Properties predicted by machine learning for real and hypothetical materials (not calculations)

| Compound | Symmetry | Theory | Direct absorption onset at α = 10 μm⁻¹ [eV] |
|---|---|---|---|
| Sr2BiInO6 | P21/c | ML-r²SCAN shifted to the HSE06 gap | 3.10 |
| C6H5Br2NaO4S | P21/c | ML-r²SCAN+rVV10 shifted to the HSE06 gap | 4.96 |
| Rb7Sr14GdTl7F45 | Imm2 | ML-r²SCAN shifted to the HSE06 gap with spin–orbit coupling | 6.18 |
| Al25In2Cu9Sb24S6 | P-1 | ML-r²SCAN shifted to the HSE06 gap with spin–orbit coupling | 1.99 |
| CaMgPt2O6 | C2/c | ML-r²SCAN shifted to the HSE06 gap | 3.95 |
| CsBi(SeO4)2 | R-3 | ML-r²SCAN shifted to the HSE06 gap | 5.36 |
| C10H7F3Bi2O2S | P-1 | ML-r²SCAN+rVV10 shifted to the HSE06 gap | 3.67 |
| Ba2CuTeO6 | I4/mmm | ML-r²SCAN shifted to the HSE06 gap | 3.32 |
| SiH2ClF | P21 | ML-r²SCAN+rVV10 shifted to the HSE06 gap | 7.70 |
| In4P2Se3S3 | P-1 | ML-r²SCAN+rVV10 shifted to the HSE06 gap | 2.27 |
| RbCu2SbBr6 | R-3 | ML-r²SCAN+rVV10 shifted to the HSE06 gap | 3.35 |
| Si8H16Cl5GeO2 | P-1 | ML-r²SCAN+rVV10 shifted to the HSE06 gap | 4.76 |
| Mg2HfSiP4 | Pmn21 | ML-r²SCAN shifted to the HSE06 gap | 2.76 |
| ZnGeF4 | P21 | ML-r²SCAN shifted to the HSE06 gap | 5.80 |
| KNbIn2Hg3O8 | Aea2 | ML-r²SCAN shifted to the HSE06 gap | 3.53 |
| Ca2IrWO6 | R3 | ML-r²SCAN+U shifted to the HSE06 gap | 2.03 |